We used a machine-learned model to estimate what the named method would give for every value below; these are not calculations or measurements. Some random noise has been added.

The table lists the estimated HSE06 complex binding energy (sum of the two neutral formation energies minus that of the neutral pair) for the Li-on-In substitution with one vanadium atom in an interstitial position as its nearest neighbour in bixbyite In2O3 as 6.72 eV.
Q: What is the estimated HSE06 defect-pair binding energy (all species neutral, positive for attraction) for Cu at a site normally held by C paired with the Cr_i defect at nearest-neighbour distance in C? A: 5.1 eV.
Estimated HSE06 puts the binding energy (drop in energy from two distant neutral defects to one neutral pair) for the Al_i defect as a nearest neighbour of a single F interstitial in zircon, ZrSiO4 at 6.19 eV.
If you need the pair binding energy for monoclinic ZrO2 with the As_O substitutional defect sitting right next to a single Se atom replacing O (remark: all defects neutral), estimated HSE06 gives 0.4 eV.
For a system consisting of ZnS (F-43m) containing Nb at a site normally held by Zn and an interstitial S atom as nearest neighbours (remark: all defects neutral), the estimated HSE06 defect-defect binding energy is 3.0 eV.
The estimated HSE06 value of the binding energy (separated minus paired, all defects neutral) for the first-neighbour pair formed by C occupying one Ti site and C occupying one O site in rutile TiO2 is 2.1 eV.
For the first-neighbour pair formed by a vacancy on the O sublattice and an extra Mn atom between lattice sites in In2O3 (remark: all defects neutral), the defect-defect binding energy expected from estimated HSE06 is 0.7 eV.
[estimated HSE06] The pair binding energy for a single Cr adatom with Br occupying one S site as its nearest neighbour in monolayer MoS2 (remark: all defects neutral) is about 2.33 eV.
Note on a complex of a single Sc vacancy and In at a site normally held by Sc at nearest-neighbour separation in Sc2O3 (Ia-3): pair binding energy (neutral charge states, negative if unbound) with estimated HSE06 is -0.5 eV.
With exchange and correlation described by estimated HSE06, the pair stabilization energy (energy saved by combining two neutral defects into a neutral complex) for the As vacancy adjacent to the Sr-on-In substitution in InGaAs2 is 2.1 eV.
With exchange and correlation described by estimated HSE06, the pair binding energy (neutral charge states, negative if unbound) for an added Zr atom on top of the layer next to an extra Al atom on the monolayer in monolayer MoTe2 is about 2.1 eV.
Note on a defect pair in rutile GeO2 with the Ag-on-Ge substitution next to the Al-on-Ge substitution: binding energy (cost of moving the two defects far apart, all species neutral) with estimated HSE06 is 0.44 eV.
Turning to Si occupying one B site immediately neighbouring an extra Ni atom between lattice sites in BN (F-43m), the estimated HSE06 pair stabilization energy (energy saved by combining two neutral defects into a neutral complex) amounts to 1.2 eV.
In this work, the neutral-pair binding energy (positive when the pair is more stable than its separate neutral parts) for a complex of the Te-on-O substitution and the P_O substitutional defect at nearest-neighbour separation in α-Al2O3 at the estimated HSE06 level is 2.12 eV.
When the 1NN complex of W occupying one In site with an extra Ta atom between lattice sites in InGaAs2 (P-4m2) is treated with estimated HSE06, the binding energy (neutral pair relative to its separate neutral parts, positive if bound) is 0.90 eV.
If you need the binding energy (drop in energy from two distant neutral defects to one neutral pair) for zinc-blende GaAs with interstitial Ta sitting right next to F at an interstitial site, estimated HSE06 gives 1.48 eV.
In estimated HSE06, the binding energy (cost of moving the two defects far apart, all species neutral) associated with La occupying one In site in the first coordination shell of one Zr atom in an interstitial position in bixbyite In2O3 is -0.3 eV.
Method: estimated HSE06; property: pairing energy (isolated neutral defects minus neutral pair, positive if bound); structure: the V_Ti defect as a nearest neighbour of one Ta atom in place of a host Ti atom in anatase TiO2; value: 3.0 eV.
